Surrogate-model predictions

Compound & Theory & Separation work [J/m²] \\
\hline
Pnma IrGe(001) on Pm-3m PrMg(100) & ML-estimated r²SCAN+rVV10 & 3.42 \\
cubic LaRh$_2$(110)/cubic ZrMo$_2$(110) & ML-estimated r²SCAN+rVV10 & 4.92 \\
tetragonal ZrO$_2$(001)/tetragonal MgSiAs$_2$(001) & ML-estimated r²SCAN+rVV10 & 1.23 \\
α-Ti$_3$SiC$_2$(0001)/cubic TbHg(100) & ML-estimated r²SCAN+rVV10 & 3.41 \\